Machine-learning estimates, not calculations

ML-r2SCAN+rVV10 predicts that R-3c Ni3C(10-14) on I4/mcm W2B(101) has a work of separation of 5.73 J/m².

ML-r2SCAN+rVV10 gives MgPd (110) grown on cubic zinc sulfide (110) (remark: this method failed a lab check: work of separation) a work of separation of 1.15 J/m².

ML-r2SCAN+rVV10 gives YNi2 (110) grown on aluminum fluoride (10-14) (remark: this method failed a lab check: work of separation) a work of separation of 1.43 J/m².

ML-r2SCAN+rVV10 gives P4/mbm Hf3Ge2(100) on Fm-3m ScS(100) a work of separation of 2.07 J/m².